| formula | symmetry | system | method | remark | result |
|---|---|---|---|---|---|
| K3Nb3O6(SbO3)2 | P-62m, no. 189 | - | ML-HSE06 hybrid DFT | - | estimated electronic band gap 2.9 eV |
| periclase (magnesium oxide) | - | Li(i) defect | ML-HSE06 hybrid DFT | further charges may be stable | trap level Et − Ev (+/0) 6.6 eV |
| Ag2Mg6O7 | R-3m, no. 166 | - | ML-r2SCAN+U+rVV10 | - | E_form -2.4 eV/atom |
| film of a-Ta0.7In0.3O2.2 on GaN | - | - | ML-r2SCAN with hybrid band edges | a learned potential made the glass; this method failed a lab check | conduction band offset Ec(insulator) − Ec(semiconductor) 0.9 eV |
| 2L-SrSb2O4 | - | - | ML-r2SCAN+rVV10 | this method failed a lab check | work of adhesion 0.31 J m⁻² |
| Ta2O5–TiO2 glass (75.4 mol% Ta2O5, 24.6 mol% TiO2) | - | - | ML-r2SCAN with HSE06's shift | a learned potential made the glass; this method failed a lab check | estimated optical gap E_opt from Tauc extrapolation 4.5 eV |
| Zr3Co8Al | P3m1, no. 156 | - | ML-r2SCAN meta-GGA | - | shear modulus 45 GPa |
| Cu2WO4 | P-1, no. 2 | Cl(O) defect, Δμ at the growth limit of lowest defect ΔHf | ML-r2SCAN with HSE06 band edges | further charges may be stable | defect formation enthalpy with the Fermi energy at midgap 2.0 eV |